Estimates for ideal, clean interfaces

| crystal | functional | remark | work of separation [J/m²] |
|---|---|---|---|
| Pd16S7(110) (I-43m) deposited on Hf3AlN(001) (Cmcm) | ML-estimated r2SCAN+rVV10 | - | 4.05 |
| PdHg(110) (P4/mmm) deposited on Zn(0001) (P6_3/mmc) | ML-estimated r2SCAN+rVV10 | - | 1.67 |
| Pt(111) on NbSi2(0001) (C40 structure) | ML-estimated r2SCAN+rVV10 | this method has passed no lab check, and failed one on pairs that react | 4.39 |
| La(001)/YTaO4(010) stack | ML-estimated r2SCAN+rVV10 | this method failed a lab check: a work of adhesion's change between two substrates | 1.2 |